None of the values below was calculated or measured; each is a machine-learned estimate of what the named method would yield. Some random noise has been added.

With exchange and correlation described by surrogate HSE, the binding energy of the complex for neutral defects (positive means attraction) for a pair made of a N atom occupying an O lattice site and B at an interstitial site in C-type scandium(III) oxide is 5.34 eV.
The value we adopt for the surrogate HSE E<sub>b</sub> (neutral pair from neutral constituents, positive = bound) of vanadium on Si's site next to interstitial Cl in Si2N2O (Cmc21) is 5.3 eV.
The surrogate HSE result for the binding energy (energy released when two neutral defects form a neutral pair) of an extra Ni atom on the monolayer immediately neighbouring P occupying one Mo site in monolayer MoTe2 is 2.9 eV.
System: the vacancy–C complex (Vac_S–C_i) in 2H-MoS2 (P63/mmc); functional: surrogate HSE; binding energy (positive if they attract) (between neutral defects): 2.9 eV.
Entry for a pair made of an Al atom occupying a Ge lattice site and a vanadium interstitial defect in rutile germanium dioxide: surrogate HSE binding energy (neutral defects, positive = bound) = 3.8 eV.
In the case of the As_{Zn}-Fe_{i} associate in zinc telluride, the complex binding energy (neutral defects, positive = bound) from surrogate HSE is 2.6 eV.
We report the surrogate HSE complex binding energy for neutral defects (positive means attraction) for the (V$_\text{O}$–Te$_\text{O}$) defect complex in quartz (SiO$_{2}$) (P3$_{2}$21, No. 154) as 0.19 eV.
